# Predictions of a model fitted to DFT for materials that may not exist (not first-principles results)

W3O8 [P2/c]; ML-r2SCAN shifted to the HSE06 gap+SOC; linear absorption coefficient (direct transitions, 589 nm): 17.0 per μm
ordered SrTe0.2Se0.8 [#87]; ML-r2SCAN+rVV10 shifted to the HSE06 gap; linear absorption coefficient (direct transitions, 589 nm): 0.0 per μm